Estimates for ideal, clean interfaces

P4/mmm FePt(101) on Pm-3n V3Sn(111) by estimated r2SCAN+rVV10 => work of separation 4.16 J/m2
cubic RbCl (110) covered by cubic TbMg (110) by estimated r2SCAN+rVV10 (remark: this method failed a lab check: work of separation) => work of separation 0.47 J/m2